Q: What does ML-r2SCAN with HSE06 band edges give for the HfC/c-BN(110) contact (remark: this method failed a lab check)?
A: The E$_{c}$ − E$_{F}$ at the interface is 3.17 eV.

Q: What does ML-r2SCAN+rVV10 with HSE06 band edges give for La$_{2}$SiO$_{5}$(100) covered by Cr(110)?
A: The E$_{c}$ − E$_{F}$ at the interface is 2.02 eV.

Task: estimate the ML-DFT-r2SCAN result for a (1 0 0) slab of Al$_{3}$BO$_{6}$ in Pnma.
Answer: ionization energy 6.28 eV

Q: What does ML-DFT-r2SCAN give for the neutral selenium vacancy (V$_\text{Se}$) in wurtz-stannite ZnCu$_{2}$GeSe$_{4}$ (Se-rich)?
A: The defect formation energy is 2.15 eV.